Output of a DFT surrogate for known or invented materials (not simulated directly):

Within an ML model of the study of a defect (r2SCAN, against HSE06's band edges), N incorporated on the S sublattice (N_S) in HgSO4 (F-43m, cubic) (remark: further charges may be stable) is found to have a defect formation energy at mid-gap under the most favorable growth conditions of 4.8 eV.